Estimates, from a fitted model

Columns: ML-estimated characteristic Debye temperature [K]; ML-estimated melting temperature [K]; ML-estimated atomic volume [Å³]
YPt2B2N | 352, 2000, 12.61
Ni1.98V0.9506Nb0.0194Al1.05 | 349, 1700, 12.28
Ba0.89Ir4B0.15P11.85 | 398, 1800, 16.37
Ce2RhSi2Cd | 249, 1500, 21.5
Mn5Si0.7P0.3In2 | 327, 1300, 15.28
ZrGaAg4 | 256, 1200, 17.50
InBAl3 | 365, 910, 16.45
LaNi3B2 | 450, 1600, 12.46
Zr2GaRh (I-4m2) | 283, 1700, 18.48
Be2MnO4 | 815, 1800, 8.47
Tm0.96Dy0.04Al2 | 387, 1700, 19.91
CNb2Tl | 342, 2000, 15.85
MoP3 | 570, 1600, 15.22
Ba7B4Te13 | 143, 1100, 35.4
YbPd2Pb0.98Sn0.02 | 148, 1400, 18.77
Rb4Ca3P4 | 213, 1200, 31.9
MgMnP | 432, 1500, 15.25
Os2Ru | 493, 2900, 13.85
trigonal Ca3Ta2ZnO9 (P-3m1) | 417, 2000, 12.17
MoP3F21 | 222, 280, 13.83
Cr1.21Te1.88S0.12 | 212, 1200, 24.0
Ge3W | 411, 1600, 16.01
CeMo2Al2C | 364, 1800, 16.32
KNiSb | 196, 1100, 27.6